Values estimated by a neural network (not calculations).

PtTe2/single-layer WSSe (S side down) junction / ML-r2SCAN+rVV10 with HSE06 band edges (remark: this method failed a lab check) / Schottky barrier to the conduction band: 0.4 eV
monolayer GeS on Fe(110) / ML-r2SCAN+rVV10 with HSE06 band edges (remark: this method failed a lab check) / Schottky barrier to the conduction band: 1.1 eV
IrO2(110)/single-layer phosphorene junction / ML-r2SCAN+rVV10 with HSE06 band edges (remark: this method failed a lab check) / Schottky barrier to the conduction band: 0.3 eV
Pb(100)/single-layer MoSSe (S side down) junction / ML-r2SCAN+rVV10 with HSE06 band edges (remark: this method failed a lab check) / Schottky barrier to the conduction band: 0.3 eV
Au(110)/single-layer SnSe2 junction / ML-r2SCAN+rVV10 with HSE06 band edges (remark: this method failed a lab check) / Schottky barrier to the conduction band: 0.0 eV
monolayer HfS2 on Cr(110) / ML-r2SCAN+rVV10 with HSE06 band edges (remark: this method failed a lab check) / Schottky barrier to the conduction band: 0.5 eV
Ir(110)/single-layer HfSe2 junction / ML-r2SCAN+rVV10 with HSE06 band edges (remark: this method failed a lab check) / Schottky barrier to the conduction band: 0.4 eV
ZrTe2/single-layer WSi2N4 junction / ML-r2SCAN+rVV10 with HSE06 band edges (remark: this method failed a lab check) / Schottky barrier to the conduction band: 2.0 eV
Pd(110)/single-layer GaS junction / ML-r2SCAN+rVV10 with HSE06 band edges (remark: this method failed a lab check) / Schottky barrier to the conduction band: 1.1 eV
RuO2(110)/single-layer SnSe junction / ML-r2SCAN+rVV10 with HSE06 band edges (remark: this method failed a lab check) / Schottky barrier to the conduction band: 1.0 eV
monolayer WSSe (Se side down) on Rh(110) / ML-r2SCAN+rVV10 with HSE06 band edges (remark: this method failed a lab check) / Schottky barrier to the conduction band: 1.1 eV
monolayer MoSSe (S side down) on Al(111) / ML-r2SCAN+rVV10 with HSE06 band edges (remark: this method failed a lab check) / Schottky barrier to the conduction band: 0.3 eV